A neutral N vacancy (V_N) in AlZr3N (Pm-3m) (N-rich growth conditions) was studied in ML-r2SCAN meta-GGA, where its defect formation energy equals 3.5 eV. A neutral N vacancy (V_N) in CH2HgN5 (P2_1/c) (N-rich growth conditions) was studied in ML-r2SCAN meta-GGA, where its defect formation energy equals 0.6 eV. Within ML-r2SCAN meta-GGA, a neutral P vacancy in Hf7Re2P9 (Fm-3m) (P-rich) is found to have a defect formation energy of 1.7 eV. Within ML-r2SCAN meta-GGA, a neutral Na vacancy in Na2Zr(PO4)2 (C2/c) (Na-rich) is found to have a defect formation energy of 5.5 eV.